Surrogate-model predictions

- trigonal Zr₅Te₆ (11-20)/monoclinic TaSe₃ (001) stack: estimated r2SCAN+rVV10 work of separation per unit area 1.12 J/m²
- monoclinic Nb₂Se₃ (10-1)/cubic MgAl₂O₄ (110) stack: estimated r2SCAN+rVV10 (remark: this method failed a lab check: work of separation) work of separation per unit area 0.62 J/m²
- P-3m1 Ta2C(10-10) on P6/mmm YSi2(10-10): estimated r2SCAN+rVV10 work of separation per unit area 4.04 J/m²
- cubic LaH₂ (111)/hexagonal Nb₃Se₄ (10-10) stack: estimated r2SCAN+rVV10 work of separation per unit area 1.45 J/m²
- hexagonal YCuO₂ (11-20)/cubic ZnGa₂O₄ (100) stack: estimated r2SCAN+rVV10 work of separation per unit area 1.92 J/m²
- monoclinic Ta₆S (001)/trigonal BaSb₂O₆ (10-11) stack: estimated r2SCAN+rVV10 (remark: this method failed a lab check: work of separation) work of separation per unit area 4.09 J/m²
- cubic ScS (100)/fcc Au (100) stack: estimated r2SCAN+rVV10 work of separation per unit area 1.8 J/m²
- orthorhombic Ru₅Si₃ (110)/cubic AlAs (110) stack: estimated r2SCAN+rVV10 (remark: this method failed a lab check: work of separation) work of separation per unit area 2.79 J/m²
- D0a TaNi₃ (010)/cubic TiIr₃ (111) stack: estimated r2SCAN+rVV10 work of separation per unit area 5.16 J/m²
- MAX-phase Ti₂GaN (10-11)/CsCl-type YbPd (110) stack: estimated r2SCAN+rVV10 work of separation per unit area 2.24 J/m²
- hexagonal LaCu₂ (0001)/hexagonal SrPd₅ (10-10) stack: estimated r2SCAN+rVV10 work of separation per unit area 3.74 J/m²
- Pm-3n V3Sb(111) on Fd-3m YNi2(100): estimated r2SCAN+rVV10 work of separation per unit area 3.57 J/m²
- I4/mcm Ta2Si(101) on Pm-3m LuPd(100): estimated r2SCAN+rVV10 work of separation per unit area 3.26 J/m²
- Fd-3m TiW(100) [bcc (100)] on P63/mmc PtSb(10-11): estimated r2SCAN+rVV10 work of separation per unit area 4.06 J/m²
- Pnma LaCrO3(100) on Fm-3m CaF2(110): estimated r2SCAN+rVV10 work of separation per unit area 1.18 J/m²
- film of Ag (001) on W₂C (101): estimated r2SCAN+rVV10 (remark: this method has passed no lab check, and failed one on pairs that react) interface separation energy 2.63 J/m²
- Fm-3m ZrO2(111) on Pnma CuSbS2(001): estimated r2SCAN+rVV10 work of separation per unit area 0.72 J/m²
- film of Ba (110) on β-silicon nitride-type Si₃N₄ (0001): estimated r2SCAN+rVV10 (remark: this method failed its lab check) interface separation energy 2.11 J/m²
- Pm-3m ZrRu(100) on I41md NbP(103): estimated r2SCAN+rVV10 work of separation per unit area 4.1 J/m²
- orthorhombic Ru₅Si₃ (010)/hexagonal TiB₂ (0001) stack: estimated r2SCAN+rVV10 work of separation per unit area 5.79 J/m²
- hexagonal Hf₅Ge₃ (0001)/bcc Nb (111) stack: estimated r2SCAN+rVV10 work of separation per unit area 4.53 J/m²
- F-43m ZnS(110) on P2/c InTaO4(110): estimated r2SCAN+rVV10 work of separation per unit area 1.23 J/m²
- Pd(111) on Ta2O5(111) (B-type pentoxide structure): estimated r2SCAN+rVV10 (remark: this method failed a lab check: a work of adhesion's change between two substrates) interface separation energy 1.08 J/m²
- tetragonal ZrSiSe (001)/bcc Nb (100) stack: estimated r2SCAN+rVV10 work of separation per unit area 2.12 J/m²